Machine-learning estimates, not calculations

crystal	symmetry	system	theory	defect-pair binding energy for In_Hf(0) + Ti_Hf(0) → In_Hf–Ti_Hf(0) [eV]
HfZrO4	Pc	Ti at a site normally held by Hf with In at a site normally held by Hf as its nearest neighbour, an ordered alloy	estimated HSE06	0.21